Estimates, from a fitted model

Columns: ML-estimated heat of formation [eV/atom]; ML-estimated thermal conductivity k [W/(m K)]
CsClO2F2 -1.13, 0.62
Lu2InCl9 -2.17, 1.17
CeP5Si3 -0.62, 4.14
PO2 (P42/mnm) -2.15, 6.8
ErIO -2.99, 3.07
Mn3TeSe6 -0.53, 1.37
Co5.95Mo7.05 (R-3m) -0.04, 13.7
GaAu3 (Pm-3m) -0.12, 29.6
K4Gd6Mn6Cd4O27 -2.49, 1.90
CuVO5H3 -1.46, 2.13
Ga7S10 -1.07, 2.88
hafnium tetrabromide (HfBr4) -1.58, 0.90
Sr2Dy3MnAs5 -1.35, 1.71
iridium tetrafluoride (IrF4) -1.48, 3.33
Ca2TaN3 -1.42, 4.85
Fe2S -0.32, 3.15
TiRh2 -0.62, 16.5
Cd0.06Fe0.94N0.91 -0.16, 20.0
TlTaH2F10 (P2_1/c) -2.44, 0.80
phosphorus trifluoride (PF3) -2.43, 1.72
Gd2Ti4O11 -3.48, 2.29
TeBr -0.25, 1.02
Ag8Te6Sn -0.17, 0.268
K2ZnTeI6Cl2 -0.92, 0.358